Learned estimates of DFT results for materials that may not exist (not simulated directly)

[ML-r2SCAN, against HSE06's band edges] BaInKTe2 (R3m, rhombohedral), manganese atom occupying a tellurium lattice site: trap depth of the deepest defect level, relative to the nearest band edge = 0.7 eV